{"compound": "Sr10Mo9Ir3O36", "space_group": "#25", "system": "neutral v_O defect, μ_O at the O-rich limit", "method": "ML-DFT (r2SCAN)", "E_f [eV]": 4.13}
{"compound": "Ni3B2", "space_group": "#127", "system": "neutral v_Ni defect, μ_Ni at the Ni-rich limit", "method": "ML-DFT (r2SCAN)", "E_f [eV]": 1.32}
{"compound": "NiCrAlO4", "space_group": "#74", "system": "neutral v_O defect, μ_O at the O-rich limit", "method": "ML-DFT (r2SCAN)", "E_f [eV]": 5.56}
{"compound": "Zr2PdP", "space_group": "#11", "system": "neutral v_Zr defect, μ_Zr at the Zr-rich limit", "method": "ML-DFT (r2SCAN)", "E_f [eV]": 3.28}
{"compound": "Zr8Ir8Pt2Rh", "space_group": "#10", "system": "neutral v_Zr defect, μ_Zr at the Zr-rich limit", "method": "ML-DFT (r2SCAN)", "E_f [eV]": 3.05}
{"compound": "MgB2C6", "space_group": "#22", "system": "neutral v_C defect, μ_C at the C-rich limit", "method": "ML-DFT (r2SCAN)", "E_f [eV]": 3.85}
{"compound": "ErMg2S3", "space_group": "P-3m1", "system": "neutral Mg vacancy, Mg-rich", "method": "ML-DFT (r2SCAN)", "E_f [eV]": 0.22}
{"compound": "Ag2InAlSe4", "space_group": "P-3m1", "system": "neutral Se vacancy, Se-rich", "method": "ML-DFT (r2SCAN)", "E_f [eV]": 1.30}
{"compound": "La2AgIrO6", "space_group": "R-3", "system": "neutral O vacancy, O-rich", "method": "ML-DFT (r2SCAN)", "E_f [eV]": 3.08}
{"compound": "Sc5Cu3Ag7P3Au12S8", "space_group": "#14", "system": "neutral v_Cu defect, μ_Cu at the Cu-rich limit", "method": "ML-DFT (r2SCAN)", "E_f [eV]": 0.47}
{"compound": "BiCu3O4", "space_group": "#2", "system": "neutral v_Cu defect, μ_Cu at the Cu-rich limit", "method": "ML-DFT (r2SCAN)", "E_f [eV]": 1.02}
{"compound": "HgGeSe", "space_group": "#44", "system": "neutral v_Ge defect, μ_Ge at the Ge-rich limit", "method": "ML-r2SCAN+rVV10", "E_f [eV]": 0.49}
{"compound": "Y2N", "space_group": "Pbcn", "system": "neutral Y vacancy, Y-rich", "method": "ML-DFT (r2SCAN)", "E_f [eV]": 2.60}
{"compound": "NaSr3AsS3", "space_group": "#217", "system": "neutral v_S defect, μ_S at the S-rich limit", "method": "ML-DFT (r2SCAN)", "E_f [eV]": 4.63}
{"compound": "YTmSe2", "space_group": "#166", "system": "neutral v_Tm defect, μ_Tm at the Tm-rich limit", "method": "ML-r2SCAN+rVV10", "E_f [eV]": 0.45}
{"compound": "MgCu3", "space_group": "#221", "system": "neutral v_Mg defect, μ_Mg at the Mg-rich limit", "method": "ML-DFT (r2SCAN)", "E_f [eV]": 1.34}